According to ML-DFT (r2SCAN), BiAuO$_{2}$ [P6$_{3}$/mmc] has a bulk modulus of 102 GPa.

According to ML-DFT (r2SCAN), Ni10Be3Ga7 [P4mm] has a bulk modulus of 181 GPa.

At the ML-DFT (r2SCAN) level, Bi3Al5O12 [Ia-3d] shows a bulk modulus of 176 GPa.

At the ML-r2SCAN+rVV10 level, Rb$_{2}$AsF$_{5}$ [I4mm] shows a bulk modulus of 22.4 GPa.

According to ML-DFT (r2SCAN), Tb2GeH2 [I4/mmm] has a bulk modulus of 81 GPa.

According to ML-DFT (r2SCAN), YMgFe$_{18}$ [P4/m] has a bulk modulus of 136 GPa.

According to ML-r2SCAN+U, GaFe$_{3}$SbWO$_{10}$ [C2/c] has a bulk modulus of 181 GPa.

According to ML-DFT (r2SCAN), NiPd$_{3}$Te$_{8}$ [C2/m] has a bulk modulus of 55 GPa.

At the ML-DFT (r2SCAN) level, Ni$_{5}$Ga$_{2}$Al [Cmmm] shows a bulk modulus of 190 GPa.

According to ML-r2SCAN+rVV10, Au$_{2}$GeTe$_{3}$ [Cm] has a bulk modulus of 34.6 GPa.

At the ML-r2SCAN+rVV10 level, LiCdAl$_{3}$Sb$_{4}$ [P-42m] shows a bulk modulus of 51.0 GPa.

At the ML-DFT (r2SCAN) level, TbNbO$_{4}$ [P2/c] shows a bulk modulus of 162 GPa.